Machine-learning estimates, not calculations

Formula	Functional	Work of separation [J m-2]
tetragonal Sr$_2$Nb$_5$O$_9$ (001)/face-centered cubic Pt (110) stack	surrogate r²SCAN+rVV10	2.7